According to ML-r2SCAN, sodalite-type Mg4N12P6S has a Pugh ratio (K/G) of 1.97. At the ML-r2SCAN level, CuLa2Ti2 (C2/m) shows an imaginary dielectric function ε_2 (interband only) at 0.5 eV of 91.